Predictions of a model fitted to DFT for possibly hypothetical materials (not simulated directly):

Crystal & Theory & Remark & Result \\
\hline
amorphous Si51N33P16 oxide & ML-r2SCAN with HSE06's shift & a learned potential made the glass; this method failed a lab check & predicted optical band gap (Tauc) 5.0 eV \\
CdTe(110)/CdSnAs2(110) heterostructure & ML-r2SCAN+rVV10 with HSE06 band edges & - & valence-band edge of CdTe above that of CdSnAs2 -0.3 eV \\